Compound, Space group, Functional, Largest squared electromechanical coupling coefficient for thickness vibration [%]
orthorhombic CaNiSiO5H, P212121, ML-r2SCAN+U and HSE06, 0.06
orthorhombic calcium niobium oxynitride, Pmc21, ML-r2SCAN, 27.12
monoclinic Cu2Al22LaPo30S4, Cc, ML-r2SCAN+rVV10 and r2SCAN, 0.52
monoclinic Mn7SrBa7SiO23, Cm, ML-r2SCAN+U and HSE06, 1.51
monoclinic Nb3O7F, Cm, ML-r2SCAN, 4.59
orthorhombic Ca2Sr2Ba2H7Cl4F, Pmm2, ML-r2SCAN, 0.33
triclinic CuAcSeS, P1, ML-r2SCAN, 1.53
orthorhombic VNbO4, Pmn21, ML-r2SCAN+U and HSE06, 3.08
monoclinic Cd3BO7V, Cm, ML-r2SCAN, 8.84
monoclinic V2Ta3O5F15, P21, ML-r2SCAN+rVV10 and r2SCAN, 2.96
Ta3O7F, Cm, ML-r2SCAN, 1.67
RaTaO2N, Pmc21, ML-r2SCAN, 24.95
SiPN3, R3m, ML-r2SCAN, 1.37
monoclinic NiTiO4, Cm, ML-r2SCAN+U and HSE06, 3.12
rhombohedral FeS2H, R3m, ML-r2SCAN+U+rVV10 and HSE06, 4.11
CuTi2InS4, I-42m, ML-r2SCAN, 0.30
tetragonal Be3MnK2S5, I-42d, ML-r2SCAN and HSE06, 0.05
rhombohedral CeAg3C3O6, R3m, ML-r2SCAN+U and HSE06, 1.01
Ba4Nb2WO12, R3m, ML-r2SCAN, 0.93
monoclinic Ca2Si2NP3, C2, ML-r2SCAN, 5.74
tetragonal AgLaTe2, P-421m, ML-r2SCAN+rVV10 and r2SCAN, 0.67
tetragonal Ga4Al6Sb9P, I-4m2, ML-r2SCAN+rVV10 and r2SCAN, 0.11
NaSrBr3, R3c, ML-r2SCAN, 1.67
tetragonal ordered Hg0.5Zn0.5Te, I-42d, ML-r2SCAN+rVV10 and r2SCAN, 0.07
ZnIn2O3S, P1, ML-r2SCAN, 5.91
triclinic Hf12O23, P1, ML-r2SCAN, 1.85
InSiTaO6, P42nm, ML-r2SCAN, 1.07
rhombohedral Cu3Al3Nd3AsS6, R3c, ML-r2SCAN, 1.36
Pb7SnO16, P1, ML-r2SCAN, 0.94
orthorhombic Ti3SiS8, C222, ML-r2SCAN, 0.14
orthorhombic InGd3O6, Cmc21, ML-r2SCAN and HSE06, 1.60
tetragonal TaHfLaO6, P42nm, ML-r2SCAN, 0.09